Machine-learning estimates, not calculations

| Formula | Theory | Remark | Work of separation (WoS) [J/m2] |
|---|---|---|---|
| P63/mmc NiSb(10-11)/R-3m KPrO2(0001) interface | estimated r2SCAN+rVV10 | this method failed a lab check: work of separation | 0.56 |
| Cmcm CaTi2O4(010)/Pna21 ZnCl2(110) interface | estimated r2SCAN+rVV10 | this method failed a lab check: work of separation | 1.39 |